{"compound": "silicon hafnium aluminum oxynitride glass (Si₀.₃₆Hf₀.₃₆Al₀.₂₈O₀.₈₁₇N₀.₆₉₆)", "method": "ML-r2SCAN meta-GGA", "remark": "a learned potential made the glass", "total dielectric constant (electronic + ionic)": 12.9}